Surrogate-model predictions

wurtzite AlN (space group P63mc), interstitial Cr atom paired with the Mg_Al substitutional defect at nearest-neighbour distance by surrogate HSE06 -> binding energy associated with Mg_Al(-1) + Cr_i(+1) → Mg_Al–Cr_i(0) 0.92 eV
diamond-cubic Ge, nearest-neighbour configuration of a single Li interstitial and one Cr atom in place of a host Ge atom by ML-estimated HSE06 -> reaction energy gain for Cr_Ge(0) + Li_i(+1) → Cr_Ge–Li_i(+1) 0.17 eV
hexagonal GaN, Nb substituting for Ga in the first coordination shell of Sb substituting for Ga by ML-predicted HSE06 -> pair binding energy at total charge +3 -0.73 eV
monoclinic HfO2, 1NN complex of interstitial Co with the Mn-on-Hf substitution by estimated HSE06 -> binding energy of the pair in charge state +1 1.35 eV
diamond, single N atom replacing C as a nearest neighbour of one O atom in place of a host C atom by ML-estimated HSE06 -> binding energy (positive if they attract) (N_C(+1) + O_C(0) → N_C–O_C(+1)) 2.51 eV
LiTaO3 (space group R3c), B on interstitial sites in charge state +1, rhombohedral by ML-estimated r2SCAN -> rate-limiting migration barrier 1.2 eV
4H-SiC (space group P63mc), Si substituting for C immediately neighbouring the Cl-on-Si substitution by surrogate HSE06 (remark: shallow levels aren't counted) -> thermodynamic -1/-2 level above the valence band 3.13 eV
wurtzite ZnO, vacancy of Zn next to interstitial Li by estimated HSE06 (remark: shallow levels aren't counted) -> location of ε(+1/0) above the valence band edge 0.08 eV
bulk hexagonal BN, Ga_N substitutional defect in the first coordination shell of one Ga atom in place of a host B atom by ML-estimated HSE06 -> reaction energy gain for Ga_B(0) + Ga_N(+3) → Ga_B–Ga_N(+3) 2.4 eV
monoclinic Ga2O3, first-neighbour pair formed by the Ag-on-Ga substitution and P substituting for O by ML-HSE06 (remark: shallow levels aren't counted) -> transition level above valence band (+1/-1) 2.8 eV
m-ZrO2, nearest-neighbour pair of an extra Be atom between lattice sites and Fe at a site normally held by Zr by ML-estimated HSE06 -> association energy for Fe_Zr(+1) + Be_i(+2) → Fe_Zr–Be_i(+3) -0.16 eV
Hf0.5Zr0.5O2 in hafnia's polar orthorhombic form, with Hf and Zr in alternate (001) planes, Li atom occupying a Zr site next to Ta on the Hf site by ML-estimated HSE06 (remark: shallow levels aren't counted) -> +1/0 charge-state transition energy above the VBM 0.97 eV
zinc-blende ZnS (space group F-43m), nearest-neighbour pair of the S vacancy and the K interstitial by ML-predicted HSE06 (remark: shallow levels aren't counted) -> +1/0 thermodynamic level (from VBM) 2.53 eV
2H-MoS2 (space group P63/mmc), As_S-Se_S pair by estimated HSE06 -> binding energy of the -1 complex -0.07 eV
fluorite CeO2, Li_i defect as a nearest neighbour of B on the Ce sublattice by estimated HSE06 (remark: shallow levels aren't counted) -> +1/0 level relative to the VBM 0.96 eV
zinc-blende InP, nearest-neighbor pair of substitutional Si on the In sublattice and a Lu_In substitution by ML-HSE06 -> complex binding energy for total charge +1 0.04 eV
beta-Si3N4, C at an interstitial site paired with Hf on the Si sublattice at nearest-neighbour distance by ML-predicted HSE06 (remark: shallow levels aren't counted) -> location of ε(0/-1) above the valence band edge 3.24 eV
rutile SnO2, nearest-neighbor pair of yttrium on the tin site and hafnium at a tin site by surrogate HSE06 (remark: shallow levels aren't counted) -> ε(+1/0) − E_V 0.42 eV
2H-WSe2, nearest-neighbor pair of a K interstitial and Na replacing a W atom by ML-HSE06 (remark: shallow levels aren't counted) -> 0/-1 thermodynamic level below the CBM 0.96 eV
α-Al2O3 (space group R-3c), N substituting for O adjacent to In substituting for Al by surrogate HSE06 (remark: shallow levels aren't counted) -> (+4/+3) level measured from the valence band maximum 0.29 eV
CdTe, Si_i with charge 0, zinc-blende by estimated r2SCAN -> kinetic barrier to long-range diffusion 0.54 eV
rock-salt MgO, C at an O site next to a K atom at an interstitial site by ML-HSE06 -> binding energy (positive if they attract) (C_O(0) + K_i(+1) → C_O–K_i(+1)) 0.3 eV
wurtzite BeO, Br interstitial with charge -1 by estimated HSE06 -> long-range migration barrier 1.85 eV
BAs, mobile interstitial Ni with charge +1, zinc-blende by ML-predicted r2SCAN -> hopping barrier for long-range diffusion 1.04 eV